orthorhombic La2Mn5As3 [Amm2, No. 38]
functional: ML-r2SCAN+rVV10
heat of formation: -0.77 eV atom⁻¹

tetragonal ZrTiNb8P5C5 [I4/m, No. 87]
functional: ML-r²SCAN
heat of formation: -0.91 eV atom⁻¹